These notes report only estimates from a machine-learned model of what the named methods would give, not calculations or measurements. Some random noise has been added.

Property: pairwise binding energy; system: one Se atom in place of a host Si atom in the first coordination shell of the Fe-on-Si substitution in SiGe (F-43m) (remark: all defects neutral); ML-estimated HSE06 value: 1.72 eV.
The value we adopt for the ML-estimated r2SCAN interface segregation energy of a single C atom replacing Si at the interface of Si(001) with an overlayer of LaGe (remark: an idealized interface) is -0.2 eV.
ML-estimated HSE06 puts the pair binding energy for a complex of the Au-on-Ca substitution and a single O atom replacing F at nearest-neighbour separation in fluorite CaF2 (remark: all defects neutral) at 2.7 eV.
When a monovacancy with three In substituted in its first shell in Ge (Fd-3m) with interstitial W attached is treated with ML-estimated HSE06, the incremental binding energy (separate cluster and interstitial minus the combined complex, all neutral) is 2.1 eV.
ML-estimated HSE06 predicts the binding energy for silicon with Sb occupying one Si site sitting right next to Ag at an interstitial site (remark: all defects neutral) to be about 0.2 eV.
System: Te on a host lattice site located at the Ge(110)/In boundary (remark: an idealized interface); functional: ML-estimated r2SCAN; interface segregation energy: -2.15 eV.
What does ML-estimated HSE06 give for the binding energy (separated minus paired, all defects neutral) of the first-neighbour pair formed by substitutional Zn and As at a site normally held by Ge in germanium? about 1.5 eV.
With exchange and correlation described by ML-estimated HSE06, the binding energy (cost of moving the two defects far apart, all species neutral) for the first-neighbour pair formed by the Hf_Ge substitutional defect and a single In atom replacing Ge in germanium is about -0.24 eV.
The defect-defect binding energy obtained with ML-estimated HSE06 for Hf at an interstitial site adjacent to Cu at a site normally held by Ge in Ge (remark: all defects neutral) is 2.4 eV.
The ML-estimated HSE06 prediction for the pair binding strength (energy by which the neutral pair lies below its separate neutral constituents) of Sb at a site normally held by In next to a vacant In site in zinc-blende InP is 2.01 eV.
For a layer of Bi(0001) on a substrate of fluorite-type CoSi2(110) with 5.0 atoms/nm² of Cr sandwiched between them (remark: this method has passed no lab check, and failed one on pairs that react), the relaxed film-substrate work of separation at the ML-estimated r2SCAN+rVV10 level of theory is 1.45 J/m².
[ML-estimated HSE06] The pair stabilization energy (energy saved by combining two neutral defects into a neutral complex) for interstitial S and an extra Nb atom between lattice sites side by side in bixbyite Y2O3 is about 5.0 eV.
For germanium containing Nb at an interstitial site attached to a vacancy decorated with one N on adjacent substitutional sites, the interstitial trapping energy (energy before capture minus energy after, neutral charge states throughout) expected from ML-estimated HSE06 is about 4.5 eV.
Note on the vanadium interstitial where Ni2Si meets SiGe(110) (remark: an idealized interface): dopant segregation energy with ML-estimated r2SCAN is -2.2 eV.
